Surrogate-model predictions

According to ML-predicted HSE06, Na on Hf's site next to interstitial O in monoclinic HfO2 (P21/c) has a binding energy (positive if they attract) (between neutral defects) of 1.84 eV.
At the ML-predicted HSE06 level, the cadmium–lithium complex (Cd_Ga–Li_i) in zinc-blende gallium monophosphide shows a binding energy (positive if they attract) (between neutral defects) of 2.76 eV.
At the ML-HSE06 level, the cobalt–manganese complex (Co_i–Mn_i) in cubic boron nitride shows a binding energy (positive if they attract) (Co_i(+1) + Mn_i(0) → Co_i–Mn_i(+1)) of 1.08 eV.
According to estimated HSE06, the copper–potassium complex (Cu_i–K_i) in theta-aluminum(III) oxide has a binding energy (positive if they attract) (Cu_i(+1) + K_i(+1) → Cu_i–K_i(+2)) of -0.27 eV.
At the surrogate HSE06 level, the cobalt–manganese complex (Co_i–Mn_i) in elemental silicon-I shows a binding energy (positive if they attract) (Co_i(0) + Mn_i(0) → Co_i–Mn_i(0)) of 0.75 eV.
At the ML-estimated HSE06 level, Pd on C's site next to interstitial O in 4H-SiC (P63mc) shows a binding energy (positive if they attract) (Pd_C(-2) + O_i(0) → Pd_C–O_i(-2)) of 1.16 eV.
According to estimated HSE06, the hafnium–magnesium complex (Hf_Y–Mg_Y) in cubic yttrium sesquioxide has a binding energy (positive if they attract) (Hf_Y(0) + Mg_Y(-1) → Hf_Y–Mg_Y(-1)) of 0.17 eV.
At the ML-predicted HSE06 level, the yttrium–fluorine complex (Y_Ga–F_i) in wurtzite gallium mononitride shows a binding energy (positive if they attract) (Y_Ga(0) + F_i(-1) → Y_Ga–F_i(-1)) of 0.76 eV.
At the ML-HSE06 level, interstitial C next to interstitial F in diamond-cubic Ge (Fd-3m) shows a binding energy (positive if they attract) (between neutral defects) of 1.43 eV.
At the ML-HSE06 level, the magnesium–chlorine complex (Mg_Si–Cl_i) in orthorhombic disilicon dinitride oxide (Si2N2O) (#36) shows a binding energy (positive if they attract) (Mg_Si(-2) + Cl_i(0) → Mg_Si–Cl_i(-2)) of 0.92 eV.
At the ML-predicted HSE06 level, the fluorine–oxygen complex (F_S–O_S) in 2H-tungsten(IV) sulfide shows a binding energy (positive if they attract) (Fermi level at the valence band's top) of 0.32 eV.
At the surrogate HSE06 level, the beryllium–iron complex (Be_In–Fe_In) in zinc-blende indium monophosphide shows a binding energy (positive if they attract) (between neutral defects) of 0.22 eV.
According to surrogate HSE06, Li on Ga's site next to interstitial O in β-Ga2O3 (C2/m) has a binding energy (positive if they attract) (Fermi level at mid-gap) of 1.12 eV.
At the ML-estimated HSE06 level, the beryllium–chromium complex (Be_Zn–Cr_i) in zincite (zinc monoxide) shows a binding energy (positive if they attract) (Be_Zn(0) + Cr_i(+1) → Be_Zn–Cr_i(+1)) of 0.61 eV.
At the ML-estimated HSE06 level, the boron–lanthanum complex (B_Hf–La_Hf) in monoclinic ordered Hf0.5Zr0.5O2 (#7) (ordered mixed crystal) shows a binding energy (positive if they attract) (B_Hf(-3) + La_Hf(-1) → B_Hf–La_Hf(-4)) of 0.06 eV.
At the surrogate HSE06 level, the phosphorus–tellurium complex (P_As–Te_As) in zinc-blende gallium monoarsenide (#216) shows a binding energy (positive if they attract) (between neutral defects) of 0.01 eV.
According to estimated HSE06, Fe on Ge's site next to Zn on Ge's site in α-quartz GeO2 (P3121) has a binding energy (positive if they attract) (Fe_Ge(0) + Zn_Ge(0) → Fe_Ge–Zn_Ge(0)) of 1.05 eV.
According to ML-predicted HSE06, Al on Hf's site next to Y on Hf's site in HfSiO4 (I41/amd) has a binding energy (positive if they attract) (Al_Hf(-1) + Y_Hf(-1) → Al_Hf–Y_Hf(-2)) of -0.19 eV.
At the ML-HSE06 level, the sulfur–nitrogen complex (S_O–N_i) in α-quartz silicon(IV) oxide shows a binding energy (positive if they attract) (S_O(0) + N_i(+1) → S_O–N_i(+1)) of 1.45 eV.
At the ML-HSE06 level, Fe on Ti's site next to Sb on Ti's site in anatase TiO2 (I41/amd) shows a binding energy (positive if they attract) (Fermi level at the host's own trapped hole's level) of 0 eV.
At the surrogate HSE06 level, the strontium–zirconium complex (Sr_Mo–Zr_Mo) in molybdenite (moly disulfide) (#194) shows a binding energy (positive if they attract) (Sr_Mo(0) + Zr_Mo(-2) + h⁺ → Sr_Mo–Zr_Mo(-1)) of 0.98 eV.
At the ML-HSE06 level, Sr on Mg's site next to interstitial Be in MgO (Fm-3m) shows a binding energy (positive if they attract) (Fermi level at mid-gap) of 0.11 eV.
At the ML-HSE06 level, Al on Sn's site next to Sc on Sn's site in rutile SnO2 (P42/mnm) shows a binding energy (positive if they attract) (Al_Sn(-1) + Sc_Sn(0) → Al_Sn–Sc_Sn(-1)) of 0.45 eV.
According to ML-HSE06, Cd on Al's site next to Zr on Al's site in wurtzite AlN (P63mc) has a binding energy (positive if they attract) (Cd_Al(0) + Zr_Al(+1) → Cd_Al–Zr_Al(+1)) of 0.18 eV.